Estimates, from a fitted model

For each compound: ML-estimated band gap energy [electron volts]; ML-estimated thermal conductivity k [W m⁻¹ K⁻¹]; ML-estimated atomic volume [Å³]; ML-estimated polycrystalline bulk modulus [GPa]; ML-estimated linear coefficient of thermal expansion [10⁻⁶/K]
K0.03Li0.97CdBO3: 4.2 3.0 10.97 88 12.0
Li0.4K0.6AsSe2: 1.7 0.9 27.1 17.9 29.0
Sr3Nb6Ge4O26 (P-62m): 3.7 2.1 13.65 79 6.0
Mg(ScTe2)2: 1.2 2.0 30.0 44.4 11.0
Cs2Se0.02Te0.98Cl6: 2.8 0.51 31.5 13.2 41.8
Pb0.8Ag0.2Se (Fm-3m): 0.35 0.64 27.3 51 20.0
NaYSiS4 (P21/c): 3.6 1.5 22.5 37.3 14.9
Ni2B2As2Cr2O11: 2.7 4.5 10.42 131 8.5
CsSmCdS3 (Cmcm): 3.1 1.0 28.8 28.6 17.9
In0.92Ni0.08TaO4 (P2/c): 4.6 5.4 11.90 202 4.9
Li4.8Na1.2Zr2O7: 5.4 2.8 10.97 88 16.8
K0.05Na0.45GePb1.75S4: 2.1 0.61 24.8 31.9 16.3
SrCa2As2 (P-3m1): 1.9 3.4 30.3 37.7 15.4
La0.1Nd0.9S1.92: 2.1 1.2 22.3 78 14.0
Na2PdSe10: 1.5 1.0 26.2 19.8 24.7
La3AgSnS7: 2.4 0.9 23.6 59 10.8